Estimates, from a fitted model

ML-estimated static dielectric constant
Gd₀.₆Y₀.₄AlO₃ 17.0
Ca₃MgS₄ 10.6
Cs₃K₂Bi₂PtI₁₅ 9.0
La₀.₄Lu₁.₆O₃ 18.5
Sr₀.₆Ba₂.₄LaTa₃O₁₂ 35.7
Ca₃ZnO₄ 12.9
RbCoTeClO₄ 6.7
FeO₆SiTe 12.3
Ca₃Ta₂ZnO₉ 29.4
K2BaC 12.9
Ba₈La₂Al₂B₆O₂₃ 12.5
Na₂Nb₅B₃O₁₈ 30.6
Ba₁.₃₄₄Ca₀.₅₇₆Nd₀.₀₄Ce₀.₀₄MgGe₂O₇ 9.8
Rb₃B₂HSe₂O₁₁ 5.7
RbEr₂Ta₃Ge₂O₁₅ 20.1
BaCa₄TiV₄O₁₇ 12.8
Eu₃As₆N₈O₆ 11.1
Na₁.₆₃Ag₀.₃₇MoO₄ 7.4
Gd₃AlO₆ 14.4
LiIn(ClO3)4 6.7
Sr₃Rh₆Ge₂O₁₆ 11.5
YbSm2FeO6 23.4
SrNa2Ta2O7 38.5
Ti₀.₂₅Pb₀.₀₀₅Zr₀.₂₄₅Hf₀.₂₅Sn₀.₂₅O₂ 27.9
AlAg₆Sb₂PSe₁₂ 17.1
Sr8AlSb5O22 16.1
cubic Zn₀.₀₇₃₆Fe₀.₈₄₆₄O (space group Fm3̄m, No. 225) 19.5
Sr₂Li₃Cu₇Sb₃O₁₈ 12.3
K₄CrBr₂O₁₀ 6.9
CuPbO3 15.5
Sr2CoSi2S7 9.5
TiSe₁.₈₈S₀.₁₂ 68